{"formula": "CuLaGa2 (111)", "sg": "P4/mmm, #123", "xc": "ML-DFT-PBEsol", "work function φ [eV]": 3.39}
{"formula": "Sc7TiCdGaC4 (01-12)", "sg": "R-3, #148", "xc": "ML-DFT-r2SCAN", "work function φ [eV]": 3.15}